Surrogate-model predictions

Sr(111)/rock salt-structured SrO(001) stack by estimated r2SCAN+rVV10 (remark: this method failed a lab check: a work of adhesion's change between two substrates) => work of separation W_sep 0.6 J m⁻²
monoclinic MoO2(100) on a CuGaSe2(103) substrate by estimated r2SCAN+rVV10 (remark: this method failed a lab check: work of separation) => work of separation W_sep 1 J m⁻²
ZrB2(10-11) on a ScBO3(10-14) substrate by estimated r2SCAN+rVV10 (remark: this method failed a lab check: work of separation) => work of separation W_sep 1.2 J m⁻²
P-421c Pd4Se(001) on Fd-3m LuRh2(100) by estimated r2SCAN+rVV10 => work of separation W_sep 4.7 J m⁻²
Nb3Se4(10-10) on a Ni2B(110) substrate by estimated r2SCAN+rVV10 => work of separation W_sep 2 J m⁻²
P63/mmc La(0001) on F-43m BeSe(110) by estimated r2SCAN+rVV10 (remark: this method failed a lab check: work of separation) => work of separation W_sep 1.3 J m⁻²
Au(100) on a LiZn(100) substrate by estimated r2SCAN+rVV10 => work of separation W_sep 2.4 J m⁻²
WS2(0001) on a MgSiN2(010) substrate by estimated r2SCAN+rVV10 => work of separation W_sep 0.3 J m⁻²
Ca3SnO(110) on a rhombohedral CuAlO2(01-12) substrate by estimated r2SCAN+rVV10 => work of separation W_sep 0.8 J m⁻²
Ti2GaC(10-10) on a BAsO4(100) substrate by estimated r2SCAN+rVV10 (remark: this method failed a lab check: work of separation) => work of separation W_sep 1.6 J m⁻²
Pnma PtSi(100) on Fd-3m YNi2(100) by estimated r2SCAN+rVV10 => work of separation W_sep 3.9 J m⁻²
NaBr(100) on a Li3N(10-10) substrate by estimated r2SCAN+rVV10 => work of separation W_sep 0.3 J m⁻²